{"compound": "NiSi6Te6", "space_group": "C2/m", "method": "ML-r²SCAN+rVV10", "lowest plasma frequency [eV]": 1.2}
{"compound": "monoclinic Bi₂H₆OTe", "space_group": "P2₁/c", "method": "ML-r²SCAN+rVV10", "volume [Å³/atom]": 16}
{"compound": "monoclinic U₂Fe₂C₃", "space_group": "C2/m", "method": "ML-r2SCAN", "magnetisation [T]": 0.00}
{"compound": "monoclinic InNi₃SbPt₂", "space_group": "C2/m", "method": "ML-r2SCAN", "width of hyperbolic range [eV]": 0.00}
{"compound": "orthorhombic Zn₅Ru", "space_group": "Cmmm", "method": "ML-r2SCAN", "elastic constant (C66) [GPa]": 77}
{"compound": "CaH4I2O10·4H2O", "space_group": "C2/c", "method": "ML-r²SCAN+SOC", "conduction spin splitting [meV]": 0}
{"compound": "orthorhombic MnTh₂N₃", "space_group": "Immm", "method": "ML-r2SCAN", "log moment slope with log volume": 0.9}
{"compound": "tetragonal HfZn₂Mg", "space_group": "P4/mmm", "method": "ML-r2SCAN", "states at Fermi level [per eV per atom]": 0.46}